According to ML-r2SCAN, the Pt–V exchange defect in hexagonal intermetallic VPt$_5$ (space group P6/mmm) (charge: 0) has a ΔE for site exchange of a nearby atom pair of 0.95 eV.
According to ML-r2SCAN, a pair of Sn_Ca and Ca_Sn antisite defects in trigonal intermetallic CaYCu$_2$Sn$_2$ (space group P$\bar{3}$m1) (charge: 0) has a ΔE for site exchange of a nearby atom pair of 2.90 eV.
At the ML-r2SCAN level, a pair of Mo_Ag and Ag_Mo antisite defects in trigonal molybdenum silver phosphide (MoAgP$_8$) (space group P$\bar{3}$1c) (charge: 0) shows a ΔE for site exchange of a nearby atom pair of 2.93 eV.
At the ML-r²SCAN+rVV10 level, Te and Mg on each other's sites in Mg2TeSe (space group Cm) (charge: 0) shows a ΔE for site exchange of a nearby atom pair of 5.45 eV.
At the ML-r²SCAN+rVV10 level, a pair of Li_Sn and Sn_Li antisite defects in hexagonal lithium lanthanum tin sulfide (LiLa$_3$SnS$_7$) (space group P6$_3$) (charge: 0) shows a ΔE for site exchange of a nearby atom pair of 2.10 eV.
At the ML-r2SCAN level, a pair of Tl_Sb and Sb_Tl antisite defects in hexagonal thallium antimonide (space group P6$_3$/mmc) (charge: 0) shows a ΔE for site exchange of a nearby atom pair of 0.71 eV.
At the ML-r2SCAN level, a pair of Nd_Mo and Mo_Nd antisite defects in orthorhombic neodymium molybdenum oxide (Nd$_2$Mo$_3$O$_{12}$) (space group Pbcn) (charge: 0) shows a ΔE for site exchange of a nearby atom pair of 5.78 eV.
At the ML-r2SCAN level, a pair of Sc_Pd and Pd_Sc antisite defects in trigonal Ca$_6$Mg$_{19}$Sc$_{14}$Al$_8$Pd$_4$ (space group P$\bar{3}$m1) (charge: 0) shows a ΔE for site exchange of a nearby atom pair of 1.42 eV.
At the ML-r2SCAN level, a pair of Mg_Ba and Ba_Mg antisite defects in orthorhombic intermetallic BaMg$_2$Au (space group Cmcm) (charge: 0) shows a ΔE for site exchange of a nearby atom pair of 1.50 eV.
According to ML-r2SCAN, a pair of Si_Pd and Pd_Si antisite defects in orthorhombic palladium gold silicide (Pd$_8$AuSi$_2$) (space group Immm) (charge: 0) has a ΔE for site exchange of a nearby atom pair of 2.13 eV.
According to ML-r2SCAN, a pair of Sn_Sr and Sr_Sn antisite defects in rhombohedral intermetallic Sr$_2$Al$_3$Sn (space group R$\bar{3}$m) (charge: 0) has a ΔE for site exchange of a nearby atom pair of 2.62 eV.
According to ML-r2SCAN, a pair of Ba_Y and Y_Ba antisite defects in orthorhombic barium yttrium indium selenide (Ba$_2$YInSe$_5$) (space group Cmc2$_1$) (charge: 0) has a ΔE for site exchange of a nearby atom pair of 1.63 eV.
According to ML-r2SCAN, a pair of Sn_Ir and Ir_Sn antisite defects in triclinic La$_3$Al$_3$Ga$_4$Sn$_7$Ir$_2$ (space group P$\bar{1}$) (charge: 0) has a ΔE for site exchange of a nearby atom pair of 1.90 eV.
At the ML-r2SCAN level, Pd and Zn on each other's sites in K8ZnPd5 (space group I-4) (charge: 0) shows a ΔE for site exchange of a nearby atom pair of 0.58 eV.
At the ML-r2SCAN level, a pair of C_N and N_C antisite defects in triclinic C$_{16}$H$_{15}$N$_3$O$_6$ (space group P1) (charge: 0) shows a ΔE for site exchange of a nearby atom pair of 0.70 eV.
At the ML-r²SCAN+U level, a pair of Rh_Mo and Mo_Rh antisite defects in monoclinic calcium rhodium molybdenum oxide (Ca$_2$RhMoO$_6$) (space group P2$_1$/c) (charge: 0) shows a ΔE for site exchange of a nearby atom pair of 0.65 eV.
At the ML-r2SCAN level, Mg and Zn on each other's sites in Mg2BaZnS4 (space group I-42m) (charge: 0) shows a ΔE for site exchange of a nearby atom pair of -0.11 eV.
According to ML-r2SCAN, a pair of Ni_Zr and Zr_Ni antisite defects in tetragonal intermetallic Zr$_2$Ni (space group I4/mmm) (charge: 0) has a ΔE for site exchange of a nearby atom pair of 2.30 eV.
According to ML-r2SCAN, a pair of Al_Zn and Zn_Al antisite defects in cubic intermetallic Al$_3$Zn (space group Pm$\bar{3}$m) (charge: 0) has a ΔE for site exchange of a nearby atom pair of 0.08 eV.
At the ML-r²SCAN+rVV10 level, a pair of Al_Ba and Ba_Al antisite defects in monoclinic barium aluminum selenide (Ba$_2$Al$_2$Se$_5$) (space group P2$_1$/c) (charge: 0) shows a ΔE for site exchange of a nearby atom pair of 2.95 eV.
At the ML-r2SCAN level, a pair of P_Si and Si_P antisite defects in tetragonal Y$_5$Si$_2$P (space group I4/mcm) (charge: 0) shows a ΔE for site exchange of a nearby atom pair of 0.43 eV.
At the ML-r2SCAN level, a pair of As_S and S_As antisite defects in orthorhombic Sc$_7$Sb$_{14}$As$_6$S$_6$ (space group Immm) (charge: 0) shows a ΔE for site exchange of a nearby atom pair of 0.36 eV.
At the ML-r2SCAN level, a pair of Ca_Sn and Sn_Ca antisite defects in orthorhombic intermetallic Ca$_3$AgSn$_3$ (space group Imm2) (charge: 0) shows a ΔE for site exchange of a nearby atom pair of 1.87 eV.
According to ML-r2SCAN, a pair of Ni_Bi and Bi_Ni antisite defects in monoclinic intermetallic BiNi$_3$ (space group P2$_1$/c) (charge: 0) has a ΔE for site exchange of a nearby atom pair of 2.04 eV.